Machine-learning estimates, not calculations

At the ML-r2SCAN+rVV10 level, Pm-3m LaB$_{6}$(111) on a Fm-3m Co(100) substrate shows a work of separation of 2.72 J/m².

At the ML-r2SCAN+rVV10 level, I-4 Ni3P(110) on Cmcm BaPd(010) shows a work of separation of 1.5 J/m².

At the ML-r2SCAN+rVV10 level, Pnma Ru$_{2}$Si(010) on a Pbam Ti$_{9}$Se$_{2}$(010) substrate shows a work of separation of 3.3 J/m².

At the ML-r2SCAN+rVV10 level, Pm-3m LaCd(110) on a P-6m2 TaN(10-10) substrate shows a work of separation of 2.26 J/m².

According to ML-r2SCAN+rVV10, P-6m2 WC(10-11) on a R-3m Ge$_{4}$As$_{2}$Te$_{7}$(0001) substrate (remark: this method failed a lab check: work of separation) has a work of separation of 1.7 J/m².

According to ML-r2SCAN+rVV10, Pm-3m Ni$_{3}$Si(110) on a Fm-3m Rb$_{2}$O(111) substrate (remark: this method failed a lab check: work of separation) has a work of separation of 0.65 J/m².

At the ML-r2SCAN+rVV10 level, Pm-3m LiTl(110) on a R-3m RbDyO$_{2}$(10-14) substrate (remark: this method failed a lab check: work of separation) shows a work of separation of 0.8 J/m².

At the ML-r2SCAN+rVV10 level, Fm-3m Ar(111) on a R-3m RbSmS$_{2}$(0001) substrate shows a work of separation of 0.09 J/m².

At the ML-r2SCAN+rVV10 level, Pm-3m LuMg(111) on P-3m1 TiTe2(0001) shows a work of separation of 1.75 J/m².

At the ML-r2SCAN+rVV10 level, Pm-3m TiRe(110) on a P6$_{3}$/mcm Ti$_{5}$Si$_{3}$(10-10) substrate shows a work of separation of 5.39 J/m².

At the ML-r2SCAN+rVV10 level, F-43m GaSb(100) on an I-42d AgAlSe$_{2}$(101) substrate shows a work of separation of 0.74 J/m².

According to ML-r2SCAN+rVV10, P6$_{3}$/mmc Ru(0001) on a P-3m1 CaZn$_{2}$P$_{2}$(10-11) substrate (remark: this method failed a lab check: work of separation) has a work of separation of 2.35 J/m².

At the ML-r2SCAN+rVV10 level, P6$_{3}$/mmc Sr(0001) on a Pm-3m LaZn(110) substrate shows a work of separation of 1.1 J/m².

According to ML-r2SCAN+rVV10, P-6m2 ZrTe(10-11) on a Fm-3m Pd(111) substrate has a work of separation of 3.75 J/m².

At the ML-r2SCAN+rVV10 level, P6$_{3}$/mmc Cr$_{2}$AlC(10-10) on a P4$_{2}$/mnm TiO$_{2}$(110) substrate (remark: this method failed a lab check: work of separation) shows a work of separation of 1.39 J/m².

According to ML-r2SCAN+rVV10, Fd-3m LiGa(111) on a P4/mmm FeNi(100) substrate has a work of separation of 2.43 J/m².